Estimates only: a machine-learned model predicted what each named method would give, and no value below is a calculation or measurement. Some random noise has been added.

Checked the ML-predicted r2SCAN interfacial dopant segregation energy for the Sn/Ge(111) heterointerface hosting one vanadium atom in an interstitial position (remark: an idealized interface) and got -2.8 eV.
Using ML-predicted HSE06, we find that the defect-pair binding energy for the nearest-neighbour configuration of Cu at an interstitial site and a single Ni interstitial in zinc-blende BAs (remark: all defects neutral) is 0.7 eV.
Based on ML-predicted r2SCAN, the interface segregation energy for one Co atom in an interstitial position where Na meets Si(110) (remark: an idealized interface) is estimated at -1.9 eV.
Entry for S occupying one Si site where Au2Ga meets Si(001) (remark: an idealized interface): ML-predicted r2SCAN interface segregation energy (lowest-energy interface site minus semiconductor bulk site) = -2.1 eV.
For the impurity-modified work of separation of the Rh(111)/cubic perovskite-type KTaO3(110) boundary decorated with P at a coverage of 3/4 ML (remark: this method failed a lab check: a work of adhesion's change between two substrates), ML-predicted r2SCAN+rVV10 yields 0.72 J/m².
Result for germanium containing the Ni interstitial attached to a vacant site bordered by four Be in substitutional positions, ML-predicted HSE06 level, trap binding energy (last interstitial only, all species neutral, positive if trapped): 1.3 eV.
[ML-predicted HSE06] The neutral-state binding energy for silicon containing the N interstitial and the W-on-Si substitution as nearest neighbours is 2.6 eV.
The ML-predicted HSE06 data give the sequential binding energy (energy with which the preformed neutral cluster holds one further neutral interstitial) for Ge (Fd-3m) containing the H interstitial attached to a dopant-vacancy complex of composition Se2V as 2.1 eV.
Next is an interstitial S atom located at the Si(110)/Er (hcp) boundary (remark: an idealized interface), where ML-predicted r2SCAN puts the segregation energy (energy change on moving the dopant from inside the semiconductor to its most stable interface site) at about -3.96 eV.
Question: For a single C atom replacing O and vanadium at a site normally held by Ge on neighbouring sites in GeO2 (P3121), what is the pair binding energy (neutral charge states, negative if unbound) in ML-predicted HSE06? Answer: about 2.6 eV.
